Estimated by a model fitted to DFT

According to estimated HSE06, the (Ti_{La}–O_{i}) defect complex in hexagonal La2O3 (P-3m1) has a binding energy (positive if they attract) (Ti_La(+1) + O_i(-2) → Ti_La–O_i(-1)) of 1.09 eV.

According to ML-predicted HSE06, the (F_{i}–H_{i}) defect complex in ferroelectric orthorhombic HfO2 has a binding energy (positive if they attract) (F_i(0) + H_i(+1) → F_i–H_i(+1)) of 0.2 eV.

At the ML-predicted HSE06 level, As on C's site next to interstitial Fe in C (Fd-3m) shows a binding energy (positive if they attract) (As_C(0) + Fe_i(-1) → As_C–Fe_i(-1)) of 2.84 eV.

At the surrogate HSE06 level, the (V_{As}–Co_{i}) defect complex in zinc-blende GaAs (F-43m) shows a binding energy (positive if they attract) (Fermi level at the conduction band's bottom) of 1.29 eV.

At the estimated HSE06 level, Sn on Ga's site next to interstitial Li in beta-Ga2O3 (C2/m) shows a binding energy (positive if they attract) (between neutral defects) of -0.27 eV.

According to ML-predicted HSE06, Mo on Zr's site next to Sc on Zr's site in monoclinic ZrO2 (P21/c) has a binding energy (positive if they attract) (Mo_Zr(-1) + Sc_Zr(-1) → Mo_Zr–Sc_Zr(-2)) of -0.15 eV.

At the surrogate HSE06 level, the (Ga_{In}–Se_{O}) defect complex in bixbyite In2O3 shows a binding energy (positive if they attract) (Ga_In(0) + Se_O(+6) → Ga_In–Se_O(+6)) of 1 eV.

At the ML-predicted HSE06 level, Li on Ga's site next to Y on Ga's site in wurtzite GaN (P63mc) shows a binding energy (positive if they attract) (Li_Ga(+1) + Y_Ga(0) → Li_Ga–Y_Ga(+1)) of 0.41 eV.